Machine-learning estimates, not calculations

## w-AlN, Na atom at an interstitial site beside a N atom at an interstitial site
surrogate HSE06 results
remark: shallow levels aren't counted
+1/0 ionization level above the VBM: 1.95 eV

## C-type Y2O3, calcium replacing an yttrium atom paired with titanium on the yttrium site
ML-predicted HSE06 results
remark: shallow levels aren't counted
thermodynamic 0/-1 level above the valence band: 4.06 eV

## wurtzite BeO, F on O's site next to Ti on Be's site
estimated HSE06 results
remark: shallow levels aren't counted
thermodynamic +1/-1 level above the valence band: 6.98 eV

## polar orthorhombic HfO2, nearest-neighbor pair of W substituting for Hf and a La_Hf substitution
ML-predicted HSE06 results
remark: shallow levels aren't counted
ε(-2/-4) − E_V: 5.22 eV

## rutile SnO2 (P42/mnm), Na on Sn's site next to interstitial Fe
estimated HSE06 results
remark: shallow levels aren't counted
transition level above valence band (+2/+1): 0.27 eV

## HfZrO4 (Pc), Cd occupying one Hf site and Cd at a site normally held by Hf on neighbouring sites, an ordered alloy
ML-predicted HSE06 results
remark: shallow levels aren't counted
transition level above valence band (+1/0): 0.42 eV

## monoclinic ZrO2, Cr interstitial beside a missing O atom
estimated HSE06 results
remark: shallow levels aren't counted
transition level for +4/+3 relative to the VBM: 2.26 eV

## monoclinic Ga2O3, interstitial Fe directly beside an extra Ni atom between lattice sites
ML-estimated HSE06 results
remark: shallow levels aren't counted
transition level above valence band (+4/+3): 1.56 eV